# Neural-network predictions for real and hypothetical materials

ML-r²SCAN+rVV10 predicts that the (21-30) face of BaCoOPo [P63mc] has a surface energy σ of 0.6 J m-2.

ML-r²SCAN+rVV10 with HSE06 band edges gives Au(001) on Sr-ended SrHfO3(010) (orthorhombic perovskite structure) an n-type barrier height of 3.4 eV.

ML-r²SCAN+rVV10 with HSE06 band edges gives K2Te(111) (Fm-3m) covered by NbN(100) (Fm-3m) (remark: this method failed a lab check) an n-type barrier height of 0.5 eV.

ML-r²SCAN gives IrRh4Pt5 [Pmmm] a plasma energy of 6.9 eV.